These calculated values have been blurred a little, so none is exact.

Density functional theory with approximate HSE06 puts the metastable (7+/6+) defect level below the bottom of the conduction band for a N dopant on an O site (NO) in hexagonal lanthanum(III) oxide (remark: the host may rearrange around N_O(+7); N_O(+7) may not be converged) at about 4.83 eV.
With exchange and correlation described by approximate r²SCAN (VASP, unrelaxed), the segregation energy ΔE$_{seg}$ vs. bulk for S_Ge on the film side of the a-Ti$_{0.50}$(Si,Ge)0.50/Si$_{0.5}$Ge$_{0.5}$ contact (wide sample 3, site 3, neighbors: 4 Ti + 3 Si) is -1.5 eV.
With approximate r2SCAN, the ideal work of separation with unrelaxed surfaces for a-Al$_{2}$O$_{3}$ with an InSi$_{3}$ metal gate (remark: a learned potential made the glass) is 2.0 J/m^2.
Question: For the Na interstitial at the interface between the Si layer and the underlying Si$_{0.75}$Ge$_{0.25}$(001) (1.66·10¹⁴ at./cm²) (remark: the alloy is an ordered stand-in), what is the ΔE (main interface site → interstitial site in Si interior) in approximate HSE06? Answer: 0.13 eV.
Question: For interstitial Ge (Ge$_\text{i}$) diffusion in rhombohedral Al$_{2}$O$_{3}$ (aluminium oxide) (R$\bar{3}$c, #167, corundum, q=0), what is the E$_{mig}$ within the (0 0 1) plane in approximate r2SCAN? Answer: about 2.0 eV.
